| Crystal | Symmetry | System | Functional | Result |
|---|---|---|---|---|
| Sc₂Zr₄In₃C₃ | C2/c, no. 15 | - | ML-r²SCAN | ρ × λ (best axis) 17.9 ×10⁻¹⁶ Ω m² |
| TlAcBr₆ | Cc, no. 9 | - | ML-r2SCAN+rVV10 shifted to the HSE06 gap | static electronic birefringence 0.058 |
| YVMn | Imma, no. 74 | - | ML-r²SCAN | crystal binding energy relative to isolated atoms 3.94 eV atom⁻¹ |
| Ta₂Mn₂Al₃VFe₃Ru | Cm, no. 8 | - | ML-r²SCAN | ionic dielectric constant ε_ion 17.2 |
| Te₅Al₃C₄ | P4/mbm, no. 127 | - | ML-r²SCAN | vibrational Helmholtz free energy at 50 K 61.7 meV per atom |
| cubic LiBr(110)/cubic GaSb(100) | - | - | ML-r2SCAN+rVV10 with HSE06 band edges | barrier height for electrons going from GaSb to LiBr 2.04 eV |
| K₅OIBr₂ | Immm, no. 71 | - | ML-r2SCAN+rVV10 | me* (DOS) 0.40 m_e |
| IrO(S₂O₅)(SO₃) | Cc, no. 9 | - | ML-r2SCAN+rVV10 shifted to the HSE06 gap | photon energy at which the direct absorption coefficient reaches 1 μm⁻¹ 1.40 eV |
| ordered PtSe₀.₅S₁.₅ | C2/m, no. 12 | - | ML-r2SCAN+rVV10 | 44 component of the elastic stiffness tensor in Voigt notation 37.7 GPa |
| Ca7LaSiAs8Pd7 | P-6m2 | - | ML-r²SCAN | vF,rms 4.71 ×10⁵ m/s |
| VSeTe | P3m1 | - | ML-r2SCAN+rVV10 | spectral width of the hyperbolic regime 0.000 eV |
| CaHf2SiO | P4/mmm | - | ML-r²SCAN | interband contribution to ε2 at 3 eV 12.2 |
| TaTi5C5 | C2/m | - | ML-r²SCAN | volume-normalized absorption cross section of a small nanosphere in water (400–700 nm) 14.4 μm²/μm³ |
| CsCO₂F | P2₁/m, no. 11 | - | ML-r2SCAN shifted to the HSE06 gap | maximum theoretical PV efficiency for a 0.5-micrometer-thick absorber (direct absorption only) 0.0 % |
| AuSe | C2/m, no. 12 | - | ML-r2SCAN+rVV10 | gravimetric heat capacity at constant volume (298 K) 0.171 J g⁻¹ K⁻¹ |
| FeZn₃S₄ | P4̄3m, no. 215 | at 300 K | ML-r²SCAN | 4ph percentage of the scattering rate of heat-carrying modes 20.4 |
| LaRh₃Si₆ | Cmcm, no. 63 | - | ML-r²SCAN | total solar absorptance of an opaque surface 49.8 % |
| W₃O | Pm3̄n, no. 223 | - | ML-r²SCAN | E 330 GPa |
| BaPb₂(AlO₃)₂ | P3̄, no. 147 | - | ML-r2SCAN+rVV10 | density 5.91 g/cm³ |
| La₂Ni₄TeAs₃ | P4̄m2, no. 115 | - | ML-r²SCAN | reflectance at a wavelength of 550 nm 45.8 % |
| TiAg4Mg2In | P4/mmm | - | ML-r²SCAN | lowest plasma frequency ωp 3.58 eV |
| ErLu₂H₃O₆ | Pmn2₁, no. 31 | - | ML-r2SCAN+U | 12 component of the elastic stiffness tensor in Voigt notation 75 GPa |
| NbSi | Fd3̄m, no. 227 | - | ML-r²SCAN | 12 component of the elastic stiffness tensor in Voigt notation 141 GPa |
| Zn₂Cr₃Pt₆Au | Cm, no. 8 | - | ML-r²SCAN | total solar absorptance of an opaque surface 37.2 % |
| MgSbNi₄ | P2₁/m, no. 11 | - | ML-r²SCAN | interband contribution to ε2 at 3 eV 9.9 |
| NiPdCuGa | Pmmm, no. 47 | - | ML-r²SCAN | Poisson's ratio ν 0.321 |
| ScRhZnPt | F-43m | - | ML-r²SCAN | interband contribution to ε2 at 0.75 eV 59 |
| MgAu₂Hf₉ | I4/mmm, no. 139 | - | ML-r²SCAN | 44 component of the elastic stiffness tensor in Voigt notation 76.6 GPa |
| BaPuO₃ | Imma, no. 74 | - | ML-r²SCAN | average sound speed v_avg 2.67 km s⁻¹ |
| Mg₅VAs₆ | Cmmm, no. 65 | - | ML-r²SCAN | L* value 70.9 |
| NaBi₃P₂O₁₁ | Pnma, no. 62 | - | ML-r2SCAN + SOC | magnitude of the conduction-band spin splitting 0.0 meV |
| PbMn2V2O8 | Amm2 | at 300 K | ML-r2SCAN+U | 4ph percentage of the scattering rate of heat-carrying modes 14.7 |